Compound  Symmetry  System  Method  Migration barrier [eV]
Al₂VO₄  Imma  vacancy-mediated O self-diffusion, ion charge: -2, path: the easiest  ML-r2SCAN+U on a learned potential's paths  1.60
K₃LaSb₂O₆  P3̄m1  vacancy-mediated O self-diffusion, ion charge: -2, path: the easiest  ML-HSE06 on a learned potential's paths  0.66